crystal	symmetry	method	estimated E_gap [eV]
Ba5V5O14 (barium vanadium oxide)	No. 1	ML-hybrid DFT (HSE06)	1.57
Mg2Ga3Cu3P4Se2	No. 7	ML-DD-r²SCANH with spin-orbit coupling	1.41